A fitted model's guesses for real and hypothetical materials (not calculations)

[ML-r²SCAN] crystalline TaWN2 on amorphous HfO2 (remark: a learned potential made the glass): unrelaxed work of separation = 1.36 J/m^2
[ML-r²SCAN] Hf2W3Al (R-3m), (21-34) surface: vacuum work function = 3.99 eV
[ML-r²SCAN] Ta₅Ti₂Nb₅W₄ (Cmme): Drude plasma energy ħΩ_p = 5.60 eV
[ML-r²SCAN] Sr₂₁Zn₇CrN₄ (C2/m): resistivity ρ at 300 K = 110 μΩ-cm
[ML-r²SCAN] (10-11) Sc₄NbP₅ surface (P6₃/mmc): surface energy per unit area = 1.49 J/m^2
[ML-r²SCAN] Zn4CuHg3Se3S5 (P3m1): bulk elastic modulus = 65 GPa
[ML-r²SCAN] (110) SrBi₃Sb₃IrPt₂ surface (P4mm): surface energy per unit area = 0.60 J/m^2
[ML-r²SCAN] ZnAl2Ga9 (P4/mmm): Drude plasma energy ħΩ_p = 9.66 eV